Properties predicted by machine learning for known or invented materials (not simulated directly).

ML-hybrid DFT (HSE06) run on Mg3SSe2 (Cc) finished: predicted lowest direct bandgap including spin-orbit interaction = 3.8 eV
ML-hybrid DFT (HSE06) run on Cs2F7KSi (P4/mbm) finished: predicted lowest direct bandgap including spin-orbit interaction = 8.1 eV
ML-hybrid DFT (HSE06) run on BaN3SrV (C2/c) finished: predicted lowest direct bandgap including spin-orbit interaction = 2.2 eV
ML-hybrid DFT (HSE06) run on Ga4MnO7 (Pmn21) finished: predicted lowest direct bandgap including spin-orbit interaction = 3.0 eV
ML-hybrid DFT (HSE06) run on Nb2O12P3Ta (C2/m) finished: predicted lowest direct bandgap including spin-orbit interaction = 1.4 eV
ML-hybrid DFT (HSE06) run on Na5TlCu3S2I5 (C2) finished: predicted lowest direct bandgap including spin-orbit interaction = 2.6 eV
ML-r²SCAN+rVV10 run on C11H16FClNOPt (P-1) finished: predicted lowest direct bandgap including spin-orbit interaction = 2.8 eV
ML-hybrid DFT (HSE06) run on NaO8SSeSnZn (Pc) finished: predicted lowest direct bandgap including spin-orbit interaction = 3.8 eV